ML-r2SCAN+rVV10 predicts that a-AlNbBaON (16.5 at.% Al, 15.1 at.% Nb, 5.1 at.% Ba, 54.4 at.% O and 8.9 at.% N) (remark: a learned potential made the glass) has a formation energy of -2.84 eV/atom.